Surrogate-model predictions

a Pm-3m YPt3(100)/I-42m Cu2CdGeSe4(001) junction was studied in ML-predicted r²SCAN+rVV10 (remark: this method failed a lab check: work of separation), where its work of separation equals 1.81 J/m².